Properties predicted by machine learning (not simulated directly):

Na2CoF4 [Pnnm]; ML-r2SCAN+U; m_e* 33 m₀